Surrogate-model predictions

According to ML-predicted r2SCAN+rVV10, Fd-3m HfMo2(111) on P63/mmc Tm(10-10) has a work of separation of 3.74 J m-2.
At the ML-predicted r2SCAN+rVV10 level, hexagonal Cd(10-10) covered by hexagonal ScB2(10-11) shows a work of separation of 1.81 J m-2.
At the ML-predicted r2SCAN+rVV10 level, B1 NdTe(100) covered by CsCl-type PrMg(100) shows a work of separation of 1.32 J m-2.
According to ML-predicted r2SCAN+rVV10, Rh(001) on Al-ended Ti3AlC2(0001) (312 MAX structure) (remark: this method has passed no lab check, and failed one on pairs that react) has a work of separation of 5.59 J m-2.
At the ML-predicted r2SCAN+rVV10 level, pyrochlore Lu2Sn2O7(110) covered by orthorhombic YCrO3(100) shows a work of separation of 1.49 J m-2.
According to ML-predicted r2SCAN+rVV10, ε-Ni3N(0001) covered by cubic Mo3Ge(111) has a work of separation of 4.39 J m-2.
At the ML-predicted r2SCAN+rVV10 level, Fm-3m ScS(100) on Pm-3n W(110) shows a work of separation of 2.43 J m-2.
According to ML-predicted r2SCAN+rVV10, tetragonal K2PtCl4(100) covered by hexagonal Ta3AlC2(0001) (remark: this method failed a lab check: work of separation) has a work of separation of 0.75 J m-2.
At the ML-predicted r2SCAN+rVV10 level, trigonal Si3N4(10-10) covered by hexagonal Ta2GaC(0001) (remark: this method failed a lab check: work of separation) shows a work of separation of 3.56 J m-2.
According to ML-predicted r2SCAN+rVV10, orthorhombic Sr2Sn(100) covered by orthorhombic LaRhO3(110) has a work of separation of 2.44 J m-2.
According to ML-predicted r2SCAN+rVV10, hexagonal ZnO(10-10) covered by hexagonal MoP(10-11) (remark: this method failed a lab check: work of separation) has a work of separation of 1.79 J m-2.
At the ML-predicted r2SCAN+rVV10 level, Cu(111) on CaSnO3(001) (orthorhombic perovskite structure) (remark: this method failed a lab check: a work of adhesion's change between two substrates) shows a work of separation of 1.45 J m-2.
At the ML-predicted r2SCAN+rVV10 level, CrSi2-type NbGe2(10-11) covered by tetragonal Sn(110) shows a work of separation of 1.74 J m-2.
According to ML-predicted r2SCAN+rVV10, R3m NiS(11-20) on Pm-3m HfRu(110) has a work of separation of 3.05 J m-2.
According to ML-predicted r2SCAN+rVV10, tetragonal CdSnAs2(110) covered by hexagonal VB2(10-12) (remark: this method failed a lab check: work of separation) has a work of separation of 2.34 J m-2.
According to ML-predicted r2SCAN+rVV10, P21/m HfTe3(001) on Pnma YScO3(001) (remark: this method failed a lab check: work of separation) has a work of separation of 0.57 J m-2.